Calculated results with some random noise added

* bulk 2H-tungsten disulphide in P6$_{3}$/mmc, migration of the Ge interstitial, neutral: approximate r2SCAN (remark: r2SCAN's barrier changed by -0.12 eV from the smaller supercell to the larger, so it may not be converged in the cell's size) migration barrier (within the (0 0 1) plane) 0.72 eV
* polar orthorhombic hafnium dioxide in Pca2$_{1}$, $\mathrm{V_{Hf}}$-mediated $\mathrm{W_{Hf}}$ diffusion, -2 charge state: approximate HSE06 migration barrier (along [1 0 0]) 2.87 eV
* α-quartz germanium oxide in P3$_{1}$21, migration of the Ga interstitial, +1 charge state: approximate r2SCAN (remark: The lowest form's or the saddle's largest moves, in the smaller cell and then in HSE06, add up to over 0.8 Å, so HSE06's value is less sure) migration barrier (along [0 0 1]) 0.86 eV
* fluorite-type calcium fluoride in Fm-3m, migration of the H interstitial, -1 charge state: approximate r2SCAN migration barrier (in all three dimensions) 1.14 eV
* orthorhombic yttrium trifluoride in Pnma, migration of the Cu interstitial, +1 charge state: approximate HSE06 migration barrier (along [0 1 0]) 0.96 eV
* bixbyite yttrium(III) oxide in Ia-3, migration of the B interstitial, +3 charge state: approximate r2SCAN migration barrier (in all three dimensions) 1.97 eV
* zincblende zinc(II) sulfide in F-43m, migration of the H interstitial, +1 charge state: approximate r2SCAN migration barrier (in all three dimensions) 0.89 eV
* rutile stannic oxide in P4$_{2}$/mnm, migration of the Fe interstitial, +3 charge state, unpaired electrons: 5: approximate r2SCAN migration barrier (along [0 0 1]) 0.34 eV
* rutile titania in P4$_{2}$/mnm, migration of the Cu interstitial, +1 charge state: approximate HSE06 migration barrier (along [0 0 1]) 0.24 eV
* zincblende cadmium telluride in F-43m, migration of the In interstitial, +1 charge state: approximate HSE06 migration barrier (in all three dimensions) 0.63 eV
* SiC in P63mc, Sn migration by the interstitial mechanism, 4H, charge 0: approximate HSE06 (remark: r2SCAN's barrier changed by +0.55 eV from the smaller supercell to the larger, so it may not be converged in the cell's size) migration barrier (within the (0 0 1) plane) 2.73 eV
* β-gallia in C2/m, migration of the He interstitial, neutral: approximate HSE06 migration barrier (along [0 1 0]) 0.65 eV